NiIr has an ML-estimated Young's modulus that is 349 GPa.

Ta5AlGe2 (space group I4/mcm) has an ML-estimated electrical resistivity that is 198 μΩ·cm.

FeSb0.6As0.4Se4 has an ML-estimated fundamental band gap that is 0.80 electron volts.

CuCeO3 has an ML-estimated formation enthalpy that is -2.5 eV/atom.

Cs4Bi2MnH12 has an ML-estimated volume per atom that is 23.4 Å³.

CsBeAsSSe2 has an ML-estimated fundamental band gap that is 1.9 electron volts.

LuGaB14 has an ML-estimated volume per atom that is 8.14 Å³.

Eu3Sc2Zn6P8 has an ML-estimated high-frequency relative permittivity that is 10.7.

Cr1.4382Fe0.9588Mn0.588O4 has an ML-estimated thermal conductivity that is 11 W/(m K).

I41/a Rb0.01K0.99BC4N4 has an ML-estimated lattice constant c that is 13.0 Å.

Dy6Sr3Nb2MgO18 has an ML-estimated zero-frequency dielectric constant that is 33.1.

Mn3Ni2 (P-3m1) has an ML-estimated melting temperature that is 1500 K.